Estimates from a network trained on simulations

When Rb2MgP2O7 (space group P42/mnm) is calculated with ML-r2SCAN + spin-orbit coupling, the r2SCAN gap with the coupling is 5.49 eV.